Estimated by a model fitted to DFT

Pmn21 WTe2(001) on Fm-3m Al(111) was studied in ML-estimated r2SCAN+rVV10, where its work of separation equals 0.5 J/m².
Within ML-estimated r2SCAN+rVV10, a TiNiSn (100)/Te (10-10) stack is found to have a work of separation of 1.9 J/m².
Pnma PbCl2(001) on I4/mcm KInTe2(100) was studied in ML-estimated r2SCAN+rVV10, where its work of separation equals 0.4 J/m².
Within ML-estimated r2SCAN+rVV10, Pm-3m CoGa(110) on Cmcm BaPd(010) is found to have a work of separation of 1.4 J/m².
P63/mmc Re(10-11) on I4/mcm Hf2Si(101) was studied in ML-estimated r2SCAN+rVV10, where its work of separation equals 5.2 J/m².
an Al (100)/ScAuSn (100) stack was studied in ML-estimated r2SCAN+rVV10 (remark: this method failed a lab check: work of separation), where its work of separation equals 2.1 J/m².
an YB4 (100)/RuAl (111) stack was studied in ML-estimated r2SCAN+rVV10, where its work of separation equals 4.5 J/m².
Fm-3m PtIn2(110) on Pnma YAlO3(100) was studied in ML-estimated r2SCAN+rVV10 (remark: this method failed a lab check: work of separation), where its work of separation equals 0.9 J/m².